Estimates, from a fitted model

Columns: ML-estimated elastic constant C12 [GPa]; ML-estimated maximum zone-centre phonon frequency [THz]
MnAlIr₂: 190 9.92
Mo₃P₇: 100 15.7
CrCuRh: 140 7.71
CrMgNi: 62 9.57
Os₂Mo: 230 6.76
selenium hexafluoride (SeF₆): 3.4 25.1
RbCdH₃: 16 39.5
Mo(NO₃)₂ (Pa3̄): 12 47.7
cesium magnesium fluoride (CsMgF₃): 27 13.8
KLiCr₀.₄S₀.₆O₄: 24 34.6
Pd₂SiGa: 130 9.80
KEr₂Hg₂: 29 3.92
Na₃TlBr₄: 10 4.00
Mn₂Ni: 90 8.42
Cu₀.₁₅Ni₀.₈₅: 140 9.05
Hg₃Se₂F₂: 31 9.91
Mo₃Sb₂.₃₄Te₄.₆₆: 42 8.38
HoNi2O2C: 120 31.1
N₀.₉₉S₀.₀₁: 2.5 73.6
SiIn₃: 42 6.16
Li₀.₉₆Ag₀.₀₄Br: 18 5.27
La₂Al₅As₃O₁₈: 80 29.8
Ru₀.₀₈W₀.₉₂: 210 7.28
Cr₆NiSe₁₀: 37 8.69
Mn3Si2Ge: 78 12.8
SrMg₀.₆Ta₀.₄O₃: 80 24.0
Sr₉Ti₃Ni₃HgO₁₉: 80 21.7
FHf: 79 9.61
Y₀.₀₆Lu₀.₉₄: 32 4.34
Ag0.95Li0.05F: 58 9.44
Ca₂.₉₉Mg₀.₀₁Fe₁.₉₆Al₀.₀₄Si₃Se₁₂ (Ia3̄d): 31 13.8
ZnIr: 180 6.22